- CaNbF6 (C2/m): ML-r²SCAN hole effective mass mh* 21 m_0
- τ-boride Hf2Ni21B6: ML-r²SCAN E_f -0.4 eV per atom
- amorphous GaSiS (atomic ratio Ga:Si:S = 22:5:73): ML-r2SCAN+D3 (remark: a learned potential made the glass) energy of formation per atom -0.4 eV per atom
- In0.125Ga0.875As0.625Sb0.375/ZnxMg1−xS (x = 0.4375) heterojunction on a (001) InP substrate: ML-HSE06+SOC (remark: this method failed a lab check) conduction band discontinuity ΔEc (positive if higher in Zn0.4375Mg0.5625S) 0.6 eV
- tetragonal MnP2S4 (I-42m, #121): ML-r²SCAN E_f -0.4 eV per atom
- MnS (Pmmn), (110) surface: ML-r2SCAN+D4 surface energy γ 0.5 J m-2
- tetragonal Na3Au(O2)4 (101) (I-42m, #121): ML-r²SCAN ionisation energy 5.0 eV
- hexagonal Ti5Sn4 (0001) (P6_3/mcm, #193): ML-r²SCAN vacuum work function 4.0 eV